- YScCBr2 in P3m1: ML-r2SCAN (remark: without LO-TO splitting) highest optical phonon frequency at Γ 539 cm-1
- orthorhombic MgInCrO4 in Imma: ML-r2SCAN (remark: without LO-TO splitting) highest optical phonon frequency at Γ 653 cm-1
- trigonal YFeTeO6 in P-31c: ML-r²SCAN+U (remark: without LO-TO splitting) highest optical phonon frequency at Γ 735 cm-1
- tetragonal BiIn2Se4 in P4/nnc: ML-r²SCAN+rVV10 (remark: without LO-TO splitting) highest optical phonon frequency at Γ 242 cm-1